Surrogate-model predictions

{"formula": "diamond cubic elemental silicon", "sg": "Fd-3m", "case": "Au_Si-La_Si associate", "xc": "ML-DFT-HSE06", "remark": "shallow levels aren't counted", "transition level ε(+1/0) measured down from the CBM [eV]": 0.72}
{"formula": "baddeleyite (zirconium(IV) oxide)", "case": "Mo_Zr-Va_Zr associate", "xc": "ML-predicted DFT-HSE06", "remark": "shallow levels aren't counted", "transition level ε(-3/-4) measured down from the CBM [eV]": 0.97}
{"formula": "monoclinic gallium sesquioxide", "case": "N_O-Na_Ga associate", "xc": "ML-estimated DFT-HSE06", "remark": "shallow levels aren't counted", "transition level ε(+3/+2) measured down from the CBM [eV]": 2.79}
{"formula": "3C-SiC", "sg": "F-43m", "case": "Cu on C's site next to O on C's site", "xc": "ML-estimated DFT-HSE06", "remark": "shallow levels aren't counted", "transition level ε(+2/+1) measured down from the CBM [eV]": 1.88}
{"formula": "monoclinic HfO2", "sg": "P21/c", "case": "In on Hf's site next to Nb on Hf's site", "xc": "estimated DFT-HSE06", "remark": "shallow levels aren't counted", "transition level ε(0/-1) measured down from the CBM [eV]": 1.67}
{"formula": "cubic diamond (carbon)", "case": "Cl at a substitutional site next to vanadium at a substitutional site", "xc": "ML-predicted DFT-HSE06", "remark": "shallow levels aren't counted", "transition level ε(0/-1) measured down from the CBM [eV]": 1.03}